Calculated results with some random noise added

The P-on-S substitution as a nearest neighbour of one Ta atom in place of a host Mo atom in 2H-MoS2 was studied in approximate HSE06, where its binding energy (positive if they attract) (P_S(-1) + Ta_Mo(-1) + 2 h⁺ → P_S–Ta_Mo(0)) equals -0.26 eV.
A Sr_Hf substitution next to a H_i interstitial in monoclinic HfO2 was studied in approximate HSE06, where its binding energy (positive if they attract) (Sr_Hf(-2) + H_i(+1) → Sr_Hf–H_i(-1)) equals 0.63 eV.
Within approximate HSE06, Zn at a site normally held by Ga next to the S-on-N substitution in wurtzite GaN is found to have a binding energy in the neutral charge state of 3.06 eV.
Within approximate HSE06, an extra, interstitial H atom paired with a H atom at an interstitial site in β-Si3N4 (P63/m) is found to have a binding energy (positive if they attract) (between neutral defects) of 4.75 eV.
Within approximate HSE06, Sc at a Ti site beside substitutional La on the Sr sublattice in tetragonal SrTiO3 (remark: sensitive to the host's soft mode; the perfect host can distort, which the reference lacks) is found to have a pair binding energy for a Fermi level at the host's own trapped hole's level of -0.29 eV.
One H atom in an interstitial position in the first coordination shell of the Zn monovacancy in zinc-blende ZnS was studied in approximate HSE06 (remark: the host may rearrange around v_Zn–H_i(+1)), where its charge-conserving binding energy for v_Zn(0) + H_i(+1) → v_Zn–H_i(+1) equals 1.39 eV.
Within approximate HSE06, a complex of Ca in place of one Al atom and Si on the Al site in wurtzite AlN is found to have a binding energy at E_F = the valence band's top of -0.2 eV.
Within approximate HSE06, a complex of B replacing a Si atom and P replacing a Si atom in diamond cubic Si (Fd-3m) is found to have an energy gain upon B_Si(-1) + P_Si(+1) → B_Si–P_Si(0) of 0.29 eV.
Within approximate HSE06, Mg on Si's site next to a vacancy of C in 4H-SiC (P63mc) is found to have a binding energy (positive if they attract) (Mg_Si(-2) + v_C(+1) → Mg_Si–v_C(-1)) of 2.68 eV.
Within approximate HSE06, Ge on La's site next to interstitial O in hexagonal La2O3 is found to have a binding energy (positive if they attract) (Ge_La(+1) + O_i(0) → Ge_La–O_i(+1)) of 0.06 eV.
Within approximate HSE06, the Li_Mg-V_Mg complex in rock-salt MgO is found to have an association energy for Li_Mg(-1) + v_Mg(-2) → Li_Mg–v_Mg(-3) of -0.63 eV.
The 1NN complex of an empty B lattice site with a single Be atom replacing B in BN (F-43m) was studied in approximate HSE06 (remark: Be_B–v_B can rearrange into a lower defect), where its binding energy when E_F lies at the valence band's top equals 0.71 eV.
The Ta_Zr-V_Zr pair in monoclinic ZrO2 was studied in approximate HSE06 (remark: the host may rearrange around Ta_Zr–v_Zr(0); the host may rearrange around v_Zr(-1); v_Zr can rearrange into a lower defect), where its binding energy (positive if they attract) (Ta_Zr(+1) + v_Zr(-1) → Ta_Zr–v_Zr(0)) equals 0.51 eV.
Zn in place of one Al atom beside Y at an Al site in α-Al2O3 was studied in approximate HSE06, where its reaction energy gain for Y_Al(0) + Zn_Al(+1) → Y_Al–Zn_Al(+1) equals 0.64 eV.
Within approximate HSE06, a vacancy of Si next to interstitial H in zircon, ZrSiO4 (remark: the host may rearrange around v_Si–H_i(0); the host may rearrange around v_Si(-1); v_Si can rearrange into a lower defect) is found to have a binding energy for v_Si(-1) + H_i(+1) → v_Si–H_i(0) of 2.65 eV.
Within approximate HSE06, the W-on-Hf substitution adjacent to Y on the Zr sublattice in HfZrO4 (Pc) (an ordered alloy) (remark: some electrons of W_Hf–Y_Zr(-7) may be the host's own; W_Hf–Y_Zr(-7) may not be converged; some electrons of W_Hf(-6) may be the host's own; W_Hf(-6) may not be converged; the host may rearrange around W_Hf(-6)) is found to have a binding energy (positive if they attract) (Fermi level at the conduction band's bottom) of -0.67 eV.
The Sr_La substitutional defect and the Sr_La substitutional defect on neighbouring sites in rhombohedral LaAlO3 was studied in approximate HSE06, where its defect-pair binding energy for Sr_La(0) + Sr_La(0) → Sr_La–Sr_La(0) equals 0.09 eV.
As on Ge's site next to Si on Ge's site in rutile GeO2 was studied in approximate HSE06, where its binding energy of the neutral pair equals -0.43 eV.
B on Be's site next to a vacancy of O in wurtzite BeO was studied in approximate HSE06 (remark: B_Be–v_O can rearrange into a lower defect), where its fixed-charge binding energy (q = -1) equals 1.36 eV.
Within approximate HSE06, the nearest-neighbour pair of F at an interstitial site and Mg substituting for Zn in InGaZnO4 (P2/m) (an ordered alloy) (remark: Mg_Zn–F_i(+1) can rearrange into a lower defect; Mg_Zn–F_i can rearrange into a lower defect; the host may rearrange around Mg_Zn–F_i(+1); F_i(+1) can rearrange into a lower defect; F_i can rearrange into a lower defect) is found to have a binding energy of the +1 complex of 0.42 eV.
The C monovacancy immediately neighbouring a vacant C site in diamond was studied in approximate HSE06, where its energy gain upon v_C(0) + v_C(0) → v_C–v_C(0) equals 3.65 eV.
The Sn_In-V_In pair in CuAu-I ordered InGaAs2 (P-4m2) (an ordered alloy) was studied in approximate HSE06 (remark: Sn_In–v_In can rearrange into a lower defect; v_In can rearrange into a lower defect), where its complex binding energy for total charge 0 equals 0.22 eV.
A single Sn atom replacing In with the Ge-on-In substitution as its nearest neighbour in bixbyite In2O3 was studied in approximate HSE06, where its Fermi-level-dependent binding energy at mid-gap equals -0.15 eV.
C on P's site next to Cd on In's site in cubic InP (F-43m) was studied in approximate HSE06 (remark: C_P–Cd_In can rearrange into a lower defect), where its binding energy of the pair in charge state -1 equals -0.1 eV.
Hf occupying one Si site adjacent to one F atom in place of a host O atom in α-quartz SiO2 (P3221) was studied in approximate HSE06, where its pair binding energy at total charge +1 equals 1.05 eV.
Al at a Zn site next to a vacancy on the O site in wurtzite ZnO was studied in approximate HSE06, where its binding energy for E_F pinned at mid-gap equals -1.17 eV.
Within approximate HSE06, Be occupying one B site and one Si atom in place of a host As atom side by side in cubic BAs (F-43m) is found to have a binding energy, neutral complex from neutral partners of -0.22 eV.
Within approximate HSE06, Na at a site normally held by Cd as a nearest neighbour of a vacancy on the Cd sublattice in zinc-blende CdTe is found to have an energy released by the reaction Na_Cd(-1) + v_Cd(0) + h⁺ → Na_Cd–v_Cd(0) of 0.78 eV.
A nearest-neighbor pair of an Y_Sn substitution and a fluorine atom occupying an oxygen site in romarchite (SnO) was studied in approximate HSE06 (remark: F_O–Y_Sn(0) has rearranged away from the named sites), where its complex binding energy with E_F at the conduction band's bottom equals 0.75 eV.
O on the P sublattice and a single O atom replacing P on neighbouring sites in zinc-blende GaP was studied in approximate HSE06 (remark: the host may rearrange around O_P–O_P(0)), where its binding energy (attraction positive) for O_P(0) + O_P(0) → O_P–O_P(0) equals 1.54 eV.